formula; space group; functional; formation energy [eV per atom]
ZrNiAuAl; P63mc; ML-DFT-r2SCAN; -0.64
triclinic Cu2FeAlO5; P-1; ML-r2SCAN+U; -1.72
monoclinic Sr18Ga8SiMo4; C2/m; ML-DFT-r2SCAN; -0.18
Sr2Bi2ZnSn3O12; R3; ML-DFT-r2SCAN; -1.97
RbNbS3; Cmc21; ML-r2SCAN+rVV10; -1.31
orthorhombic PdMg2Bi2; Pnma; ML-HSE06+D3; -0.33
trigonal K2Pb2NpO6; P-3; ML-r2SCAN+rVV10; -2.15
orthorhombic Ta2Ru3Pd3; Pmmm; ML-DFT-r2SCAN; -0.31